Estimated by a model fitted to DFT

## cubic La(111) deposited on tetragonal Ta₂Se(001)
surrogate r2SCAN+rVV10 results
work of separation: 1.58 J m⁻²

## tetragonal NbTe₄(110) deposited on cubic CsH(100)
surrogate r2SCAN+rVV10 results
remark: this method failed a lab check: work of separation
work of separation: 0.21 J m⁻²

## Pu2C3-type Y₂C₃(100) deposited on α-Po(100)
surrogate r2SCAN+rVV10 results
work of separation: 1.75 J m⁻²

## body-centered tetragonal In(101) deposited on cubic GeTe(100)
surrogate r2SCAN+rVV10 results
remark: this method failed a lab check: work of separation
work of separation: 0.66 J m⁻²

## cubic ZnSe(110) deposited on cubic InSb(110)
surrogate r2SCAN+rVV10 results
work of separation: 0.28 J m⁻²

## Ca-terminated CaSnO₃(010) with a Rh(111) overlayer
surrogate r2SCAN+rVV10 results
remark: this method failed a lab check: a work of adhesion's change between two substrates
work of separation: 1.27 J m⁻²

## hexagonal YGa₂(101̄1) deposited on tetragonal NbAs(103)
surrogate r2SCAN+rVV10 results
work of separation: 1.82 J m⁻²

## Si-terminated Mo₃Si(110) with a Ce(111) overlayer
surrogate r2SCAN+rVV10 results
remark: this method has passed no lab check, and failed one on pairs that react
work of separation: 3.26 J m⁻²